Note: every value here is a machine-learned estimate of the named method's result; none was calculated or measured. Some random noise has been added.

For the lithium interstitial complexed with a manganese substitutional in diamond-cubic Ge, estimated DFT-HSE06 gives the binding energy (positive if they attract) (between neutral defects) as about 1.4 eV.
We consider W-ended tungsten carbide-type WC (0001) covered first with a sheet density of 1.3e15 Cl atoms per cm² and then with Ag (001) (remark: this method has passed no lab check, and failed one on pairs that react), for which the estimated r2SCAN+rVV10 film-substrate work of separation (including relaxation, with the impurity remaining on the surface where it is more stable) is about 1.2 J/m2.
The estimated DFT-HSE06 prediction for the binding energy Eb (neutral pair from neutral constituents, > 0 is attractive) of a Zn substitutional on Ge paired with a Cu substitutional on Ge in zinc-blende Si0.5Ge0.5 (ordered alloy structure) is about 0.3 eV.
According to estimated DFT-r2SCAN, the interface segregation energy (referenced to the dopant inside the semiconductor, negative if the best interface site attracts it) for an interstitial F atom at the boundary between Si (110) and a film of YGe (remark: an idealized interface) equals -3.0 eV.
If estimated DFT-HSE06 is used for the Zn_W substitutional defect and one Au atom adsorbed on the sheet in adjacent positions in the 1L WS2 lattice, the resulting neutral complex binding energy is 1.6 eV.
The estimated DFT-r2SCAN value of the bulk-to-interface segregation energy for one C atom in place of a host Ge atom at the Zr3Si2 (U3Si2 type)/Ge (111) interface (remark: an idealized interface) is -2.3 eV.
